# Neural-network predictions for real and hypothetical materials (not first-principles results)

Crystal, Space group, System, Theory, Remark, Ionization potential (IP) [eV]
K3GeTe3, C2/c, (11-3) face, ML-r2SCAN+rVV10, -, 3.9
magnesium tin nitride (MgSnN2), P-4m2, (001) face, ML-r2SCAN+rVV10, -, 4.6
MgCO3, R-3c, (10-14) face, ML-DFT (r2SCAN), -, 7.2
KTl3Mo2Mn2F12, P-4m2, (001) surface, ML-DFT (r2SCAN), -, 4.1
FrMoS2O8, P-3, (11-22) face, ML-r2SCAN+U+rVV10, -, 6.0
Ba3Ti2VO8, P-3m1, (0001) surface, ML-r2SCAN+U, -, 2.2
LiAsO2, P2_1/c, (010) face, ML-r2SCAN+rVV10, -, 6.1
Sn5Rb2H6Cl2F6, P-1, (1-11) face, ML-DFT (r2SCAN), -, 5.6
MgLi2SiS4, I-42m, (101) face, ML-DFT (r2SCAN), -, 5.7
calcium aluminum tantalum oxide (Ca2AlTaO6), Fm-3m, (111) face, ML-DFT (r2SCAN), -, 5.0
Ta29PN50, Amm2, (010) face, ML-DFT (r2SCAN), -, 5.2
MgAu2O4, Pnma, (100) surface, ML-DFT (r2SCAN), -, 6.1
RuIrTaSe6, P1, (11-1) surface, ML-r2SCAN+rVV10, -, 5.3
Rb2Sn2O3, Pnma, (100) surface, ML-r2SCAN+rVV10, -, 4.0
strontium bismuth titanium oxide (SrBi2TiO6), R3, (0001) face, ML-DFT (r2SCAN), -, 4.3
actinium rhodium oxide (AcRhO3), R3c, (11-20) face, ML-r2SCAN+rVV10, -, 4.8
Na2Si3O7, P-42_1m, (001) face, ML-DFT (r2SCAN), -, 4.8
barium neodymium copper oxide (BaNd2CuO5), P4/mbm, (101) face, ML-DFT (r2SCAN), 4f levels left out, 3.7
Bi2OSe2, Ibam, (010) face, ML-DFT (r2SCAN), -, 5.3
BiYLi2Se3S, P-1, (100) face, ML-r2SCAN+rVV10, -, 5.4
copper vanadium fluoride (CuVF6), P-1, (010) face, ML-DFT (r2SCAN), -, 7.8
potassium tantalum telluride (K3TaTe4), P-43m, (100) face, ML-r2SCAN+rVV10, -, 4.6
C8H7BF3K, Pca2_1, (010) face, ML-r2SCAN+rVV10, -, 5.4
strontium zirconium chloride (Sr5Zr2Cl6), C2/c, (11-2) face, ML-DFT (r2SCAN), -, 2.8